Formula	Symmetry	System	Method	Result
Tb₃Ta₂Ag₃Se₉	No. 182	-	ML-r²SCAN	shear elastic modulus 24.9 GPa
SrSb₉Ag₃	No. 12	(001) face	ML-r²SCAN	γ_surf 0.33 J/m²